Machine-learning estimates for materials that may not exist (not calculations)

ML-r2SCAN+rVV10 run on C13H12Br2N2OZn [#2] finished: estimated spin-orbit-corrected direct band-gap energy = 2.26 eV
ML-r2SCAN run on Mg4LaCa5 [#123] finished: hyperbolic bandwidth = 0.000 eV
ML-r2SCAN run on Sc16Ge11Se [#81] finished: Debye temperature from the first moment of the phonon density of states = 341 K
ML-r2SCAN run on CaHf5O11 [Pnma] finished: mh* (DOS) = 3.79 m₀
ML-r2SCAN+rVV10 run on Ca2Sc2Sb2P [I4/mmm] finished: speed of longitudinal sound waves = 5.10 km s⁻¹
ML-r2SCAN run on Zr2Ir2Ga [C2/c] finished: atomisation energy per atom = 6.58 eV per atom
ML-r2SCAN run on Sn3Ni2Al5Eu2 [#15] finished: ε2^inter(1.5 eV) = 26.8
ML-r2SCAN run on CaP2 [#33], evaluated at temperature T = 300 K finished: κ-weighted median phonon relaxation time = 7.4 ps
ML-r2SCAN run on KLa5S8 [#82] finished: estimated ∂Eg/∂(ln V) = 1.09 eV
ML-r2SCAN+rVV10 run on Bi4Ag [#166] finished: Fermi-level density of states = 0.467 per eV per atom
ML-r2SCAN+rVV10 run on MgCu2GeTe4 [#82], evaluated at temperature T = 300 K finished: κ-weighted median phonon speed = 1.88 km s⁻¹
ML-r2SCAN+U run on Ba2ScCo4Rh9O24 [Pmm2] finished: degree of spin polarisation at the Fermi energy = -75 %
ML-r2SCAN run on Mo4ZnVNb4 [#6] finished: Fermi-level density of states = 0.699 per eV per atom
ML-r2SCAN+rVV10 run on YNiSb(110)/RbGeI3(110) finished: shortest nearest-neighbor distance across the interface = 2.48 Å
ML-r2SCAN+U run on Ni2AgP3O10 [#11], evaluated at temperature T = 300 K finished: κph with boundary scattering for 100 nm grains = 1.86 W/m-K
ML-r2SCAN+rVV10 run on Si8Ge8Te21S3 [#162], evaluated at temperature T = 300 K finished: 100 × τ_4ph⁻¹/τ_total⁻¹ for heat-carrying modes = 9.1